TaPt9Al2 [P4/mmm], Al_Ta + Ta_Al antisite pair, charge: 0 by ML-DFT-r2SCAN → energy to exchange two nearby atoms 0.04 eV
amorphous Ca0.7Al0.3O1.15 on GaN by ML-r2SCAN with hybrid band edges (remark: a learned potential made the glass; this method failed a lab check) → electron barrier 1.54 eV
Cs2Rb2MgSnRu2O8 [P21/c] by ML-DFT-r2SCAN → hole mass 21.3 m_e
Lu3Mo/HfO2 interface by ML-DFT-r2SCAN (remark: a learned potential made the glass) → unrelaxed work of separation 3.79 J/m²
PbGd4Si5O18 [Pm] by ML-DFT-r2SCAN → electronic permittivity by r2SCAN 3.36
amorphous indium silicon gallium oxide (Si/(In+Si+Ga) = 0.43, Ga/(In+Si+Ga) = 0.12) by ML-DFT-r2SCAN (remark: a learned potential made the glass) → static dielectric constant 9.5
ordered Mg0.6Cd0.4S [P21], (20-1) facet by ML-DFT-r2SCAN → surface energy 0.53 J/m²
1L-phosphorene on a Mo (111) electrode by ML-r2SCAN+rVV10 → unrelaxed work of separation 5.60 J/m²